Within ML-r2SCAN, the aluminum–vanadium anti-site defect pair in AlMn2V (Fm-3m) (charge: 0) is found to have an energy cost of swapping two nearby atoms of 0.18 eV.